Note: every value here is a machine-learned estimate of the named method's result; none was calculated or measured. Some random noise has been added.

Our ML-predicted HSE06 hybrid DFT estimate of the neutral-interstitial binding energy for the defect in germanium (Ge) made by adding the N interstitial to a dopant-vacancy complex of composition Be2V is 4.14 eV.
Density functional theory with ML-predicted HSE06 hybrid DFT puts the attachment energy (one extra neutral interstitial joining a neutral cluster, positive if bound) for elemental silicon (Si) containing interstitial Al attached to a dopant-vacancy complex of composition Se4V at 0.66 eV.
Evaluating the binding energy E_b for neutral pair from neutral constituents (> 0 is attractive) for N on Te's site next to Zr on Zn's site in ZnTe (F-43m) with ML-predicted HSE06 hybrid DFT gives 3.08 eV.
For the Eb for neutral defects (energy cost of separating the pair) for the (Sc_i + Na_In) complex in zinc-blende indium phosphide, the ML-predicted HSE06 hybrid DFT value is 2.80 eV.
The ML-predicted HSE06 hybrid DFT prediction for the binding energy (positive if they attract) (between neutral defects) of a defect pair of an aluminum substitutional and a beryllium substitutional in diamond-cubic Ge (No. 227) is 0.2 eV.
